Surrogate-model predictions

{"compound": "Ta3Al2C(110) covered by YP(100)", "method": "ML-r2SCAN+rVV10", "work of separation [J m⁻²]": 2.12}
{"compound": "MgS(100) covered by SrCO3(101)", "method": "ML-r2SCAN+rVV10", "work of separation [J m⁻²]": 0.48}
{"compound": "cubic CuI(100) covered by VP(10-10)", "method": "ML-r2SCAN+rVV10", "remark": "this method failed a lab check: work of separation", "work of separation [J m⁻²]": 1.02}
{"compound": "Cu6Sn5(110) covered by YCu5(11-21)", "method": "ML-r2SCAN+rVV10", "work of separation [J m⁻²]": 2.54}
{"compound": "Sn(100) covered by Nb5Te4(110)", "method": "ML-r2SCAN+rVV10", "work of separation [J m⁻²]": 0.66}
{"compound": "CaCl2(010) covered by TiC(100)", "method": "ML-r2SCAN+rVV10", "remark": "this method failed a lab check: work of separation", "work of separation [J m⁻²]": 0.37}
{"compound": "AlB2-type YSi2(10-11) covered by PtSn2(110)", "method": "ML-r2SCAN+rVV10", "work of separation [J m⁻²]": 1.35}
{"compound": "ZnSe(110) covered by MgAu(111)", "method": "ML-r2SCAN+rVV10", "remark": "this method failed a lab check: work of separation", "work of separation [J m⁻²]": 0.82}